Predictions of a model fitted to DFT for possibly hypothetical materials.

At the ML-r2SCAN+rVV10 shifted to the HSE06 gap level, Cs2KTaTe4 (space group I-42m) shows a real part of the refractive index at 589 nm with the electric field perpendicular to c of 2.69.
According to ML-r2SCAN shifted to the HSE06 gap, LuHS (space group P-6m2, No. 187) has a real part of the refractive index at 589 nm with the electric field perpendicular to c of 2.83.
According to ML-r2SCAN+rVV10 shifted to the HSE06 gap, K<sub>5</sub>AgAs<sub>2</sub> (space group P6<sub>3</sub>/mmc, No. 194) has a real part of the refractive index at 589 nm with the electric field perpendicular to c of 2.68.
At the ML-r2SCAN+U shifted to the HSE06 gap level, PbGa<sub>3</sub>Cr<sub>9</sub>O<sub>19</sub> (space group P6<sub>3</sub>mc, No. 186) shows a real part of the refractive index at 589 nm with the electric field perpendicular to c of 2.24.
At the ML-r2SCAN+U shifted to the HSE06 gap level, RaLa<sub>2</sub>Cr<sub>2</sub>O<sub>7</sub> (space group I4/mmm, No. 139) shows a real part of the refractive index at 589 nm with the electric field perpendicular to c of 2.18.
At the ML-r2SCAN+rVV10 shifted to the HSE06 gap level, Ca3GeS2F6 (space group P-3m1) shows a real part of the refractive index at 589 nm with the electric field perpendicular to c of 1.84.
At the ML-r2SCAN+rVV10 shifted to the HSE06 gap level, Ag<sub>3</sub>CuGa<sub>4</sub>Te<sub>8</sub> (space group P-4, No. 81) shows a real part of the refractive index at 589 nm with the electric field perpendicular to c of 3.80.
According to ML-r2SCAN shifted to the HSE06 gap, Na<sub>6</sub>Ge<sub>2</sub>O<sub>7</sub> (space group P-3, No. 147) has a real part of the refractive index at 589 nm with the electric field perpendicular to c of 1.62.
According to ML-r2SCAN shifted to the HSE06 gap, LiLuTe<sub>2</sub> (space group R-3m, No. 166) has a real part of the refractive index at 589 nm with the electric field perpendicular to c of 3.08.
According to ML-r2SCAN+rVV10 shifted to the HSE06 gap, tin monosulfide (SnS) (space group I4/m, No. 87) has a real part of the refractive index at 589 nm with the electric field perpendicular to c of 3.48.
At the ML-r2SCAN+rVV10 shifted to the HSE06 gap level, sodium hexachlorozirconate (Na<sub>2</sub>ZrCl<sub>6</sub>) (space group P4<sub>2</sub>/mnm, No. 136) shows a real part of the refractive index at 589 nm with the electric field perpendicular to c of 1.79.
According to ML-r2SCAN+rVV10 shifted to the HSE06 gap, AlSrPbI (space group R-3m) has a real part of the refractive index at 589 nm with the electric field perpendicular to c of 3.64.
According to ML-r2SCAN+U shifted to the HSE06 gap, Mg<sub>3</sub>Ni<sub>3</sub>PdO<sub>8</sub> (space group R-3m, No. 166) has a real part of the refractive index at 589 nm with the electric field perpendicular to c of 2.16.
At the ML-r2SCAN shifted to the HSE06 gap level, CsLi<sub>2</sub>LaAs<sub>2</sub> (space group P-3m1, No. 164) shows a real part of the refractive index at 589 nm with the electric field perpendicular to c of 3.78.
At the ML-r2SCAN shifted to the HSE06 gap level, ordered K<sub>0.25</sub>Li<sub>0.75</sub>LaTe<sub>0.5</sub>Se<sub>1.5</sub> (space group R-3m, No. 166) shows a real part of the refractive index at 589 nm with the electric field perpendicular to c of 2.60.
At the ML-r2SCAN shifted to the HSE06 gap level, KNaLi<sub>4</sub>LaGaP<sub>4</sub> (space group P-3m1, No. 164) shows a real part of the refractive index at 589 nm with the electric field perpendicular to c of 3.37.
At the ML-r2SCAN shifted to the HSE06 gap level, Sc<sub>2</sub>MnO<sub>2</sub>Se<sub>2</sub> (space group P-4m2, No. 115) shows a real part of the refractive index at 589 nm with the electric field perpendicular to c of 2.81.
At the ML-r2SCAN shifted to the HSE06 gap level, LiAcSbH (space group P3m1, No. 156) shows a real part of the refractive index at 589 nm with the electric field perpendicular to c of 3.85.
According to ML-r2SCAN+U+rVV10 shifted to the HSE06 gap, Tl<sub>2</sub>MoBr<sub>6</sub> (space group I4/mmm, No. 139) has a real part of the refractive index at 589 nm with the electric field perpendicular to c of 2.38.
At the ML-r2SCAN+U shifted to the HSE06 gap level, NiZrCr<sub>2</sub>O<sub>6</sub> (space group R3, No. 146) shows a real part of the refractive index at 589 nm with the electric field perpendicular to c of 2.23.
According to ML-r2SCAN shifted to the HSE06 gap with spin–orbit coupling, TlAg<sub>2</sub>SbF<sub>6</sub> (space group R-3, No. 148) has a real part of the refractive index at 589 nm with the electric field perpendicular to c of 1.89.
According to ML-r2SCAN+rVV10 shifted to the HSE06 gap, potassium disulfide (K<sub>2</sub>S<sub>2</sub>) (space group P-62m, No. 189) has a real part of the refractive index at 589 nm with the electric field perpendicular to c of 1.72.
At the ML-r2SCAN shifted to the HSE06 gap level, RbBa(CO<sub>3</sub>)F (space group P-6m2, No. 187) shows a real part of the refractive index at 589 nm with the electric field perpendicular to c of 1.61.
According to ML-r2SCAN+rVV10 shifted to the HSE06 gap, Sr<sub>4</sub>SnP<sub>4</sub> (space group P4<sub>2</sub>/nmc, No. 137) has a real part of the refractive index at 589 nm with the electric field perpendicular to c of 3.28.
At the ML-r2SCAN+rVV10 shifted to the HSE06 gap level, ZrHSeI (space group R3m, No. 160) shows a real part of the refractive index at 589 nm with the electric field perpendicular to c of 3.34.
At the ML-r2SCAN shifted to the HSE06 gap level, Ba3CdTa2O9 (space group P-3m1) shows a real part of the refractive index at 589 nm with the electric field perpendicular to c of 2.09.
At the ML-r2SCAN shifted to the HSE06 gap level, SrMg<sub>3</sub>SiN<sub>4</sub> (space group I4<sub>1</sub>/a, No. 88) shows a real part of the refractive index at 589 nm with the electric field perpendicular to c of 2.20.
According to ML-r2SCAN shifted to the HSE06 gap, KPtIO<sub>6</sub> (space group P-31c, No. 163) has a real part of the refractive index at 589 nm with the electric field perpendicular to c of 2.12.
According to ML-r2SCAN shifted to the HSE06 gap with spin–orbit coupling, Na<sub>4</sub>RaBi<sub>2</sub> (space group R-3m, No. 166) has a real part of the refractive index at 589 nm with the electric field perpendicular to c of 3.42.
According to ML-r2SCAN shifted to the HSE06 gap with spin–orbit coupling, BaBi<sub>2</sub>HfO<sub>6</sub> (space group R3, No. 146) has a real part of the refractive index at 589 nm with the electric field perpendicular to c of 2.42.
At the ML-r2SCAN shifted to the HSE06 gap level, CdBi<sub>2</sub>S<sub>2</sub>F<sub>4</sub> (space group I4/mmm, No. 139) shows a real part of the refractive index at 589 nm with the electric field perpendicular to c of 2.83.
According to ML-r2SCAN+rVV10 shifted to the HSE06 gap, ordered AgIn<sub>0.5</sub>Al<sub>0.5</sub>Te<sub>2</sub> (space group I-42m, No. 121) has a real part of the refractive index at 589 nm with the electric field perpendicular to c of 3.13.